These calculated values have been blurred a little, so none is exact

crystal	symmetry	case	theory	remark	result
orthorhombic hafnium oxide (HfO2)	Pca21	Ta_{Hf}	approximate HSE06	some electrons of Ta_Hf(-3) may be the host's own; some electrons of Ta_Hf(-4) may be the host's own	(3-/4-) CTL above the VBM 5.15 eV
β-Ga2O3	C2/m	Be on Ga's site next to Sn on Ga's site	approximate HSE06	-	(+/0) CTL above the VBM 1.27 eV
alpha-alumina	R-3c	Mg_{Al}-La_{Al}	approximate HSE06	-	(0/-) CTL above the VBM 1.8 eV
monoclinic ZrO2	P21/c	Al on Zr's site next to Y on Zr's site	approximate HSE06	the host may rearrange around Al_Zr–Y_Zr(0)	(0/2-) CTL above the VBM 1.98 eV
4H-silicon carbide	P63mc	B_{C}-Al_{Si}	approximate HSE06	-	(-/2-) CTL above the VBM 1.88 eV